Surrogate-model predictions

compound  case  functional  result
anatase TiO2  F(i)(+1)  ML-r2SCAN  diffusion barrier 1.55 eV
CaF2  -1 state of N on F moving with a neighbouring V_F, fluorite-type  ML-r2SCAN  migration barrier 1.41 eV